Estimates, from a fitted model

Columns: ML-estimated volume per atom [Å³/atom]; ML-estimated melting temperature [K]; ML-estimated bulk modulus K [GPa]
Eu2Cu2P3: 19.59 1431 70
orthorhombic Ca2La3Br3 (C2221): 32.7 1321 35
Rb2Ga8O13: 13.68 1732 90
Ni2Cs2B12O21: 12.01 1296 58
Fe2Sr4S4I5: 30.0 1250 32
silver hexafluorotitanate: 13.84 715 43
Ni3MgH6Br2O6: 11.18 1027 42
NiCoBaF7: 13.04 1089 55